At the ML-r2SCAN+rVV10 with HSE06 band edges level, the cubic LaRu2(100)/β-BaB2O4(11-20) interface (remark: this method failed a lab check) shows a p-type SBH of 5.0 eV.
According to ML-r2SCAN+rVV10 with HSE06 band edges, the hexagonal YCu5(0001)/hexagonal InGaO3(10-12) interface (remark: this method failed a lab check) has a p-type SBH of 3.5 eV.
According to ML-r2SCAN+rVV10 with HSE06 band edges, the cubic SrPd2(100)/tetragonal ThOTe(001) interface (remark: this method failed a lab check) has a p-type SBH of 0.8 eV.
According to ML-r2SCAN+rVV10 with HSE06 band edges, P4/mmm NbIr(110) on C2/m BiS2(10-1) (remark: this method failed a lab check) has a p-type SBH of 0.7 eV.
At the ML-r2SCAN+rVV10 with HSE06 band edges level, P63/mmc TaS2(0001) on R-3c Al2O3(0001), fit 2 (remark: this method failed a lab check) shows a p-type SBH of 1.6 eV.
According to ML-r2SCAN+rVV10 with HSE06 band edges, the hexagonal WC(10-10)/cubic InSb(110) interface (remark: this method failed a lab check) has a p-type SBH of 0.5 eV.
At the ML-r2SCAN+rVV10 with HSE06 band edges level, the cubic TaN(100)/NaCl-type KH(100) interface (remark: this method failed a lab check) shows a p-type SBH of 3.9 eV.
At the ML-r2SCAN+rVV10 with HSE06 band edges level, the H-phase Ti2AlN(0001)/hexagonal perovskite Ba5Nb4O15(0001) interface (remark: this method failed a lab check) shows a p-type SBH of 3.5 eV.
At the ML-r2SCAN+rVV10 with HSE06 band edges level, the fcc Cu(100)/trirutile MgSb2O6(100) interface (remark: this method failed a lab check) shows a p-type SBH of 3.1 eV.
According to ML-r2SCAN+rVV10 with HSE06 band edges, Ibam V6Si5(010) on P-3m1 Sm2O2S(01-11), fit 2 (remark: this method failed a lab check; 4f levels left out) has a p-type SBH of 2.9 eV.
According to ML-r2SCAN+rVV10 with HSE06 band edges, Fm-3m Au(111) on R-3m KDyS2(0001) (remark: this method failed a lab check; 4f levels left out) has a p-type SBH of 0.2 eV.
According to ML-r2SCAN+rVV10 with HSE06 band edges, the tetragonal NbTe4(100)/rhombohedral B6P(0001) interface, fit 2 (remark: this method failed a lab check) has a p-type SBH of 2.3 eV.
According to ML-r2SCAN+rVV10 with HSE06 band edges, the cubic YSe(100)/B2 TlCl(100) interface (remark: this method failed a lab check) has a p-type SBH of 2.7 eV.
At the ML-r2SCAN+rVV10 with HSE06 band edges level, the trigonal PtSe2(0001)/α-SeO2(100) interface (remark: this method failed a lab check) shows a p-type SBH of 4.2 eV.
According to ML-r2SCAN+rVV10 with HSE06 band edges, I4/mmm Pt2Si(100) on R-3 Y6WO12(11-20) (remark: this method failed a lab check) has a p-type SBH of 2.5 eV.
According to ML-r2SCAN+rVV10 with HSE06 band edges, P63/mmc AuSn(10-11) on P21/m V2O5(001) (remark: this method failed a lab check) has a p-type SBH of 2.5 eV.
At the ML-r2SCAN+rVV10 with HSE06 band edges level, Fm-3m Co2MnSi(110) on F-43m SiC(110), fit 2 (remark: this method failed a lab check) shows a p-type SBH of 1.7 eV.
At the ML-r2SCAN+rVV10 with HSE06 band edges level, the trigonal Ta2C(01-11)/rhombohedral CaMgC2O6(10-14) interface (remark: this method failed a lab check) shows a p-type SBH of 4.8 eV.
According to ML-r2SCAN+rVV10 with HSE06 band edges, the tetragonal TiAl3(101)/orthorhombic AlInN2(100) [wurtzite (11-20)] interface (remark: this method failed a lab check) has a p-type SBH of 2.2 eV.
At the ML-r2SCAN+rVV10 with HSE06 band edges level, the MAX-phase Zr2InN(0001)/rhombohedral Bi2Te2Se(0001) interface (remark: this method failed a lab check) shows a p-type SBH of 0.9 eV.
At the ML-r2SCAN+rVV10 with HSE06 band edges level, the cubic LaSb(100)/tetragonal Cu2ZnGeS4(001) interface (remark: this method failed a lab check) shows a p-type SBH of 0.9 eV.
According to ML-r2SCAN+rVV10 with HSE06 band edges, the D019 Ti3Al(0001)/zircon-type TaBO4(100) interface (remark: this method failed a lab check) has a p-type SBH of 4.3 eV.
According to ML-r2SCAN+rVV10 with HSE06 band edges, Pm-3m FeCo(110) on Pmc21 AlGaN2(110) [wurtzite (10-10)], fit 2 (remark: this method failed a lab check) has a p-type SBH of 2.5 eV.
According to ML-r2SCAN+rVV10 with HSE06 band edges, P4/mmm CuAu(001) on Fm-3m Li3Sb(111), fit 2 (remark: this method failed a lab check) has a p-type SBH of 0.5 eV.